# ML estimates for possibly hypothetical materials (not first-principles results)

At the ML-r²SCAN level, Hf6Nb12In10Si13N9 (Cm) shows a bulk resistivity times mean free path along the axis where the product is largest of 105 ×10⁻¹⁶ Ω m².

At the ML-r2SCAN+rVV10 level, La8AsTe4S3 (R-3m) shows a bulk resistivity times mean free path along the axis where the product is largest of 80 ×10⁻¹⁶ Ω m².